Machine-learning estimates, not calculations

ML-estimated r2SCAN+rVV10 gives orthorhombic Cu2GeTe3(101) on monoclinic TaSe3(001) an ideal work of separation (W_sep) of 0.5 J/m2. ML-estimated r2SCAN+rVV10 gives hexagonal YB2(11-20) on monoclinic La2Si2O7(011) (remark: this method failed a lab check: work of separation) an ideal work of separation (W_sep) of 1.8 J/m2. ML-estimated r2SCAN+rVV10 predicts that Im-3m Ta(110) on Pm-3m Sr3BiN(110) (remark: this method failed a lab check: work of separation) has an ideal work of separation (W_sep) of 0.9 J/m2. ML-estimated r2SCAN+rVV10 predicts that cubic LuRh2(111) on hexagonal NiSb(0001) has an ideal work of separation (W_sep) of 3.5 J/m2. ML-estimated r2SCAN+rVV10 gives hexagonal WS2(0001) on chalcopyrite AgGaTe2(103) an ideal work of separation (W_sep) of 0.2 J/m2. ML-estimated r2SCAN+rVV10 gives fcc Pd(110) on cubic LaRu2(111) an ideal work of separation (W_sep) of 3.8 J/m2. ML-estimated r2SCAN+rVV10 predicts that a film of La(001) on TaB(111) (remark: this method has passed no lab check, and failed one on pairs that react) has a separation work of 3 J/m2. ML-estimated r2SCAN+rVV10 gives fcc Pd(110) on trigonal Si3N4(10-10) (remark: this method failed a lab check: work of separation) an ideal work of separation (W_sep) of 2.6 J/m2. ML-estimated r2SCAN+rVV10 predicts that Pm-3m AuZn(111) on P6/mmm TaB2(10-11) has an ideal work of separation (W_sep) of 2.1 J/m2. ML-estimated r2SCAN+rVV10 predicts that cubic ZrRu(100) on orthorhombic PdSi(101) has an ideal work of separation (W_sep) of 4 J/m2. ML-estimated r2SCAN+rVV10 predicts that CaCu5-type YCo5(10-10) on hexagonal Sr(0001) has an ideal work of separation (W_sep) of 2.6 J/m2. ML-estimated r2SCAN+rVV10 gives pyrochlore Bi2Ru2O7(100) on monoclinic NbTe2(10-1) an ideal work of separation (W_sep) of 0.6 J/m2.